Surrogate-model predictions

Q: What does ML-r2SCAN give for migration of interstitial In in SnO2 (P42/mnm) (rutile, charge +1)?
A: The migration barrier is 0.55 eV.

Q: What does surrogate HSE06 give for a complex of beryllium on the zirconium site and substitutional indium on the zirconium sublattice in monoclinic ZrO2 (P21/c) (remark: shallow levels aren't counted)?
A: The distance of the -1/-3 level below the conduction band is 3.38 eV.

Task: estimate the surrogate HSE06 result for the Re_Mo substitutional defect and a single Be interstitial side by side in bulk 2H-MoS2.
Answer: energy released by the reaction Re_Mo(+1) + Be_i(+1) → Re_Mo–Be_i(+2) -0.26 eV

Task: estimate the ML-HSE06 result for Te on N's site next to Ti on Si's site in beta-Si3N4.
Answer: binding energy (positive if they attract) (Te_N(-1) + Ti_Si(-1) → Te_N–Ti_Si(-2)) 0.78 eV

Q: What does ML-estimated HSE06 give for Ag occupying one Si site paired with the O interstitial at nearest-neighbour distance in silicon?
A: The pair binding energy for a Fermi level at the conduction band's bottom is 0.48 eV.

Task: estimate the ML-estimated hybrid DFT (HSE06) result for a defect pair of Ba substituting for Ga and vanadium at an interstitial site in zincblende gallium monophosphide.
Answer: binding energy for Ba_{Ga}⁻¹ + vanadium_{i}⁺¹ -> (Ba_{Ga}-vanadium_{i})⁰ (energy cost of separating the pair) 0.81 eV

Task: estimate the estimated r2SCAN result for Cu on Si moving with a neighbouring V_Si with charge 0 in 4H-SiC.
Answer: migration barrier 3.97 eV

Q: What does estimated HSE06 give for the Nb_W substitutional defect immediately neighbouring an extra Ni atom between lattice sites in 2H-WS2 (P63/mmc)?
A: The charge-neutral pair binding energy is 1.25 eV.

Task: estimate the surrogate HSE06 result for the C_N-Ga_B pair in bulk hexagonal BN.
Answer: binding energy (positive if they attract) (between neutral defects) 0.01 eV

Q: What does estimated HSE06 give for P on Al's site next to Se on N's site in wurtzite AlN (remark: shallow levels aren't counted)?
A: The position of the -1/-3 level above the VBM is 5.52 eV.

Task: estimate the estimated HSE06 result for the nearest-neighbour pair of substitutional Mo on the Ga site and Cu occupying one Ga site in β-Ga2O3.
Answer: binding energy with the Fermi level at mid-gap 1.23 eV

Q: What does ML-HSE06 give for a Ga_C substitution beside an Al_C substitution in C (Fd-3m) (remark: shallow levels aren't counted)?
A: The thermodynamic charge transition level (-1/-2) from the valence band is 4.55 eV.